AsPO$_{5}$ [C2/c, No. 15] was studied in ML-r2SCANh, where its ε$_{∞}$ equals 3.10.
hafnium carbodiimide [Pbcn, No. 60] was studied in ML-r2SCAN meta-GGA, where its estimated electronic band gap equals 3.18 eV.
Within ML-GW (G₀W₀@r2SCAN), Ni$_{12}$Mn$_{3}$Mg$_{19}$O$_{34}$ [C2/m, No. 12] is found to have an estimated electronic band gap of 3.41 eV.
A neutral vacant W site ($\mathrm{Va_{W}}$) in D8m pentatungsten trisilicide (tungsten-rich environment) was studied in ML-r2SCAN meta-GGA, where its ΔE$_{f}$ equals 0.55 eV.
the Ca$_{4}$Bi$_{2}$O (001) [I4/mmm]/Rh$_{2}$O$_{3}$ (010) [Pbcn] interface was studied in ML-r2SCAN+rVV10 with HSE06 band edges, where its VBM of Ca$_{4}$Bi$_{2}$O relative to Rh$_{2}$O$_{3}$ equals 1.54 eV.
A dilute Co dopant in bcc columbium was studied in ML-r2SCAN meta-GGA, where its dissolution energy from the elemental solute equals 0.27 eV.
Ti$_{3}$MgNa$_{9}$Sb$_{3}$O$_{10}$ [P$\bar{1}$, No. 2] was studied in ML-r2SCAN meta-GGA, where its average lattice thermal conductivity κ$_{L}$ at 300 K without isotope scattering (Boltzmann transport equation, r2SCAN) equals 2.29 W/mK.
Zn12W11SeO48 [C2] was studied in ML-r2SCAN meta-GGA (remark: without LO-TO splitting), where its top zone-centre optical mode equals 935 cm-1.
Within ML-r2SCAN meta-GGA, a (1$\bar{1}$0)-oriented C$_{49}$H$_{26}$ surface [P1, No. 1] is found to have a surface energy per unit area of 0.05 J/m^2.
Within ML-HSE06 + spin-orbit coupling, the In$_{x}$Ga$_{1-x}$P (x = 0.625)/Al$_{x}$Ga$_{1-x}$As (x = 0.4375) heterojunction on GaAs(001) (remark: this method failed a lab check) is found to have a CBM of Al$_{0.4375}$Ga$_{0.5625}$As relative to In$_{0.625}$Ga$_{0.375}$P of 0.35 eV.
the V$_{2}$GaC (0001) [P6$_{3}$/mmc]/CuAlSe$_{2}$ (103) [I$\bar{4}$2d] interface was studied in ML-r2SCAN+rVV10 with HSE06 band edges (remark: this method failed a lab check), where its Schottky barrier height for electrons equals 1.14 eV.
Ca3Zn4Sb2 [C2/m] was studied in ML-r2SCAN meta-GGA, where its ħω_p equals 2.41 eV.